Estimates for ideal, clean interfaces

rhombohedral perovskite LaCuO$_{3}$(11$\bar{2}$0) grown on monoclinic SrNb$_{2}$O$_{6}$(010) by estimated r2SCAN+rVV10 (remark: this method failed a lab check: work of separation) => work per unit area to separate the interface into two free surfaces 1.94 J m-2
P6/mmm LaGa2(0001) on Pm-3m ErMg(110) by estimated r2SCAN+rVV10 => work per unit area to separate the interface into two free surfaces 2.5 J m-2
cubic GaN(110) grown on cubic HfO$_{2}$(110) by estimated r2SCAN+rVV10 => work per unit area to separate the interface into two free surfaces 1.72 J m-2
orthorhombic Nb$_{3}$B$_{4}$(101) grown on tetragonal TiSb$_{2}$(101) by estimated r2SCAN+rVV10 => work per unit area to separate the interface into two free surfaces 2.86 J m-2
P6422 TaSi2(10-11) on P-3m1 Rb2PtC2(11-20) by estimated r2SCAN+rVV10 (remark: this method failed a lab check: work of separation) => work per unit area to separate the interface into two free surfaces 1 J m-2
P-31m Ta2N(0001) on Fm-3m Ir(100) by estimated r2SCAN+rVV10 => work per unit area to separate the interface into two free surfaces 7.56 J m-2
Cr(110)–NaTaO$_{3}$(120) interface by estimated r2SCAN+rVV10 (remark: this method failed a lab check: a work of adhesion's change between two substrates) => reversible work per unit area to separate the interface into two free surfaces 1.49 J m-2
P42/mnm MgF2(100) on P63/mmc BaAgP(10-10) by estimated r2SCAN+rVV10 => work per unit area to separate the interface into two free surfaces 0.31 J m-2
tetragonal TaP(103) grown on orthorhombic BaPd(010) by estimated r2SCAN+rVV10 => work per unit area to separate the interface into two free surfaces 1.42 J m-2
cubic LiCl(100) grown on t-ZrO$_{2}$(001) by estimated r2SCAN+rVV10 => work per unit area to separate the interface into two free surfaces 1.08 J m-2
tetragonal TaO$_{2}$(101) grown on orthorhombic SrCO$_{3}$(001) by estimated r2SCAN+rVV10 (remark: this method failed a lab check: work of separation) => work per unit area to separate the interface into two free surfaces 1.36 J m-2
cubic NiMnSb(110) grown on chalcopyrite CuAlTe$_{2}$(110) by estimated r2SCAN+rVV10 (remark: this method failed a lab check: work of separation) => work per unit area to separate the interface into two free surfaces 1.48 J m-2
cubic V$_{3}$Sb(100) grown on rhombohedral NaN$_{3}$(11$\bar{2}$0) by estimated r2SCAN+rVV10 (remark: this method failed a lab check: work of separation) => work per unit area to separate the interface into two free surfaces 0.95 J m-2
cubic ScAl$_{3}$(100) grown on cubic HfRu(100) by estimated r2SCAN+rVV10 => work per unit area to separate the interface into two free surfaces 4.78 J m-2
Fm-3m VN(100) on I4/mcm RbN3(112) by estimated r2SCAN+rVV10 (remark: this method failed a lab check: work of separation) => work per unit area to separate the interface into two free surfaces 0.63 J m-2
triclinic HfZrO$_{4}$(001) [baddeleyite (001)] grown on tetragonal Ba$_{4}$Sb$_{2}$O(001) by estimated r2SCAN+rVV10 => work per unit area to separate the interface into two free surfaces 1.04 J m-2
orthorhombic Pd$_{2}$B(101) grown on α-Ta(100) by estimated r2SCAN+rVV10 => work per unit area to separate the interface into two free surfaces 4.69 J m-2
tetragonal FeGa$_{3}$(001) grown on chalcopyrite-type ZnSnSb$_{2}$(100) by estimated r2SCAN+rVV10 => work per unit area to separate the interface into two free surfaces 1.66 J m-2
Pm-3n Mo3Ga(110) on P42/mnm TaO2(100) by estimated r2SCAN+rVV10 => work per unit area to separate the interface into two free surfaces 2.41 J m-2
Pm-3m YbHg(110) on I222 Ag2BaSnS4(100) by estimated r2SCAN+rVV10 (remark: this method failed a lab check: work of separation) => work per unit area to separate the interface into two free surfaces 1.4 J m-2
cubic Laves phase HfMo$_{2}$(100) grown on pyrochlore La$_{2}$Sn$_{2}$O$_{7}$(100) by estimated r2SCAN+rVV10 (remark: this method failed a lab check: work of separation) => work per unit area to separate the interface into two free surfaces 4.1 J m-2
tetragonal CsAgO(100) grown on tetragonal LuVO$_{4}$(110) by estimated r2SCAN+rVV10 => work per unit area to separate the interface into two free surfaces 0.73 J m-2
monoclinic MoO$_{2}$(10$\bar{1}$) grown on hexagonal SrPd$_{5}$(0001) by estimated r2SCAN+rVV10 => work per unit area to separate the interface into two free surfaces 1.74 J m-2
Fd-3m La2Sn2O7(100) on P2/c InNbO4(110) by estimated r2SCAN+rVV10 => work per unit area to separate the interface into two free surfaces 1.33 J m-2
rhombohedral BaTiO$_{3}$(11$\bar{2}$0) grown on orthorhombic perovskite YScO$_{3}$(001) by estimated r2SCAN+rVV10 => work per unit area to separate the interface into two free surfaces 2.72 J m-2
tetragonal Ta$_{2}$Si(112) grown on orthorhombic SrCaSn(001) by estimated r2SCAN+rVV10 (remark: this method failed a lab check: work of separation) => work per unit area to separate the interface into two free surfaces 2.09 J m-2
cubic RbF(100) grown on loellingite FeAs$_{2}$(001) by estimated r2SCAN+rVV10 => work per unit area to separate the interface into two free surfaces 0.55 J m-2
F-43m TaRuSb(110) on Fm-3m MgO(100) by estimated r2SCAN+rVV10 => work per unit area to separate the interface into two free surfaces 0.86 J m-2
hexagonal La(0001) grown on tetragonal Nb$_{4}$O$_{5}$(201) by estimated r2SCAN+rVV10 => work per unit area to separate the interface into two free surfaces 2.02 J m-2
CrSi2-type NbGe$_{2}$(0001) grown on tetragonal BaSe$_{3}$(100) by estimated r2SCAN+rVV10 (remark: this method failed a lab check: work of separation) => work per unit area to separate the interface into two free surfaces 1.56 J m-2
tetragonal TiAl$_{3}$(001) grown on cubic GaP(100) by estimated r2SCAN+rVV10 (remark: this method failed a lab check: work of separation) => work per unit area to separate the interface into two free surfaces 2.88 J m-2
hexagonal Re(10$\bar{1}$0) grown on cubic YIr$_{2}$(111) by estimated r2SCAN+rVV10 => work per unit area to separate the interface into two free surfaces 4.67 J m-2